Estimates, from a fitted model

# ML-estimated elastic constant C44 [GPa]; ML-estimated shear modulus [gigapascals]
Tl3Te3As is 7.9, 5.7
Ti2.8Fe0.2 is 38.7, 36
Nb2Ge is 111, 100
Pb3BaPtO6 is 31.4, 31
Fe0.05Ni0.95 is 130, 80
Bi6S11Ti is 22.3, 21